{"compound": "Sc2Y4O9", "space_group": "C2/m", "method": "ML-r2SCAN+U", "CBM effective mass [m_0]": 1.1}
{"compound": "TiNbF6", "space_group": "I4/mmm", "method": "ML-r2SCAN+U", "CBM effective mass [m_0]": 4}
{"compound": "C5H9BrO2PbS", "space_group": "P21", "method": "ML-r2SCAN+rVV10", "CBM effective mass [m_0]": 1.8}
{"compound": "CaBaPCl", "space_group": "P3m1", "method": "ML-r2SCAN+rVV10", "CBM effective mass [m_0]": 0.6}
{"compound": "Ag12Te4Se12Br3Cl", "space_group": "P1", "method": "ML-r2SCAN+rVV10", "CBM effective mass [m_0]": 0.7}
{"compound": "Cu2GaBS4", "space_group": "I-42m", "method": "ML-r²SCAN", "CBM effective mass [m_0]": 0.4}
{"compound": "NaNpBr6", "space_group": "C2/m", "method": "ML-r2SCAN+rVV10", "CBM effective mass [m_0]": 6}
{"compound": "HgSi3C3", "space_group": "Pm-3n", "method": "ML-r²SCAN", "CBM effective mass [m_0]": 0.4}